H1 Mo1 O2 (Pmn2_1) by ML-r²SCAN+U => electron band mass 1.34 mₑ